Surrogate-model predictions

Calculations on a Cs(100) [Im3̄m]/HfSiO₄(110) [I4₁/amd] junction with ML-predicted r2SCAN+rVV10 (remark: this method failed a lab check: work of separation) yield a work of separation per unit area of 0.61 J/m².